Estimates, from a fitted model

For each compound: ML-estimated formation enthalpy [eV/atom]; ML-estimated polycrystalline bulk modulus [GPa]; ML-estimated average atomic volume [Å³]
K2NbPdCl11: -1.4 13.9 26.8
Li2SiS3: -1.2 39.6 19.31
Mg5F7: -3.3 69 11.86
P42/mbc MnIr2O4: -1.2 199 11.72
Ir2Mn: -0.21 244 13.89
CeBrO: -3.3 53 21.3
Cs6ReTe2Cl18: -1.5 12.3 31.6
Cr2SiHgSe6: -0.60 48.8 22.7
Fe1.96Pb0.04O0.91: -0.77 131 11.16
ammonium lanthanum sulfate (NH4La(SO4)2) (P321): -1.7 42.7 11.13
SbLaO4: -2.7 111 14.29
Pr2Ge2O7: -2.9 126 13.55
Fm-3m Cs2Sn0.95Te0.05Cl6: -1.8 9.9 31.1
Mo3P2Se14: -0.27 18.8 25.8
Yb2Sn2S7: -1.3 57 22.5
SrAs: -1.2 45.8 30.7
Tb3PO7: -3.6 148 12.92
Sr(HSe)2: -1.0 20.1 22.4
Ce2Tm: -0.07 25.5 33.3
Li3YAl3H15: -0.26 34.5 9.49
Gd2Sb17: -0.29 45.2 29.0
Sr3Yb4O9: -3.5 120 14.79
AlGeSe3: -0.69 40.8 23.7
Pr2Pt2O7: -2.2 194 12.84
KScGePdF10: -2.9 35.2 14.51
BaNaF3: -3.7 55 15.58
CeMg2: -0.12 37.7 28.0
La3CrNiS7: -1.8 69 21.3
SiS3: -0.63 13.3 23.9
NaGa: -0.17 31.5 21.8
NaLi2AsO4: -2.1 56 11.47
CrCl5: -0.78 9.8 26.0